# Approximate values from a learned model for possibly hypothetical materials (not first-principles results)

[ML-r²SCAN with HSE06's shift] melt-quenched amorphous Si₁₃.₈Al₁₁.₆Zr₁₀.₉O₅₈N₅.₇ (remark: a learned potential made the glass; this method failed a lab check): estimated band gap energy by the Tauc method = 4.80 eV
[ML-DFT (r2SCAN)] rhombohedral Cu₉Sc₂Ca [R3̄m, No. 166], interchange of one Cu atom and one Ca atom, charge: 0: ΔE for site exchange of a nearby atom pair = 1.54 eV
[ML-r²SCAN+rVV10] P-4m2 InGaAs2(100) [zincblende (110)] on P2/c ScNbO4(110), fit 2 (remark: this method failed a lab check): work of separation per unit area = 0.51 J/m2
[ML-r²SCAN+rVV10] Ag (111)/Zr-terminated CaZrO₃ (010) (remark: this method failed a lab check): interface separation energy = 0.90 J/m2
[ML-r²SCAN+rVV10] Li2TeSeAs2 [Cc] (remark: without LO-TO splitting): highest Γ-point phonon frequency = 345 cm-1
[ML-DFT (r2SCAN)] monoclinic GaGeSn₆ [C2/m, No. 12]: bulk modulus B = 46.8 GPa
[ML-DFT (r2SCAN)] HfMnSe2 [P63/mmc], (0001) surface: surface energy γ = 0.53 J/m2
[ML-r²SCAN+rVV10 on a learned potential's paths] cubic Co₃HgTe₄ [P4̄3m, No. 215], cobalt interstitial migration, ion charge: 2, path: the easiest: migration energy ΔE_m = 0.66 eV
[ML-DFT (r2SCAN)] MnCoP [Pnma] (remark: without LO-TO splitting): highest Γ-point phonon frequency = 435 cm-1
[ML-DFT (r2SCAN)] amorphous SiO₂/HfO₂ interface modified by an oxide layer of 50 at.% P and 50 at.% Y on a cation basis (remark: a learned potential made the glass; this method failed a lab check; the HfO2 is largely crystalline): threshold voltage shift ΔV_th = -0.332 V
[ML-r²SCAN with HSE06 band edges] Mg3WO6 [R-3], Mn on Mg's site, in the growth that favours it most (remark: further charges may be stable): formation energy ΔE_f with the Fermi level at the center of the bandgap = -0.51 eV
[ML-DFT (r2SCAN)] cubic Co₃ScC [Pm3̄m, No. 221] (remark: without LO-TO splitting): highest Γ-point phonon frequency = 579 cm-1
[ML-r²SCAN+rVV10] tetragonal Be₄TeSe₃ [I4̄2m, No. 121], 300 K: monoisotopic lattice thermal conductivity = 67 W/(m·K)
[ML-r²SCAN+rVV10] melt-quenched amorphous germanium-arsenic-tellurium (36 at.% Ge, 32 at.% As and 32 at.% Te) (remark: a learned potential made the glass): density = 5.26 g cm⁻³
[ML-DFT (r2SCAN)] monoclinic Ni₁₀CrZn₁₁Te₂ [C2/m, No. 12]: shear modulus G = 38.7 GPa
[ML-r²SCAN with HSE06's shift] melt-quenched amorphous Hf₂₇.₉Si₅.₄Mg₂.₅O₅₄.₆N₉.₆ (remark: a learned potential made the glass; this method failed a lab check): estimated band gap energy by the Tauc method = 4.36 eV
[ML-HSE06 + spin-orbit coupling] Zn₀.₄₃₇₅Mg₀.₅₆₂₅S₀.₃₁₂₅Se₀.₆₈₇₅/In₀.₀₆₂₅Al₀.₇₅Ga₀.₁₈₇₅As₀.₈₁₂₅P₀.₁₈₇₅ interface, pseudomorphic on Si₀.₃₄₃₇₅Ge₀.₆₅₆₂₅(001) (remark: this method failed a lab check): conduction band offset of In₀.₀₆₂₅Al₀.₇₅Ga₀.₁₈₇₅As₀.₈₁₂₅P₀.₁₈₇₅ with respect to Zn₀.₄₃₇₅Mg₀.₅₆₂₅S₀.₃₁₂₅Se₀.₆₈₇₅ = 0.03 eV
[ML-DFT (r2SCAN)] rhombohedral Sn₅Ti₄Pd [R3̄m, No. 166]: shear modulus G = 48.6 GPa
[ML-DFT (r2SCAN)] ZnTe (001) with a Nb overlayer: interfacial energy = 0.64 J/m2
[ML-DFT (r2SCAN)] trigonal Zr₂Ag₅O₆ [P3̄1m, No. 162], (101̄1) facet: surface energy γ = 0.74 J/m2
[ML-r²SCAN+rVV10 with HSE06 band edges] cubic Cu (110)/monoclinic Lu₂Si₂O₇ (110), lattice match 2 (remark: this method failed a lab check): electron Schottky barrier = 2.19 eV
[ML-DFT (r2SCAN)] interface between Y and a-Al₂O₃ (remark: a learned potential made the glass): unrelaxed work of separation = 4.11 J/m2
[ML-r²SCAN+rVV10 with HSE06 band edges] rhombohedral RbHoO₂ (101̄4)/cubic TlCl (110) interface (remark: 4f levels left out): valence band offset of RbHoO₂ with respect to TlCl = -0.09 eV
[ML-r²SCAN with HSE06 band edges] InAlP₂ (001) with a RhPb₂ overlayer (remark: this method failed a lab check): electron Schottky barrier = 1.27 eV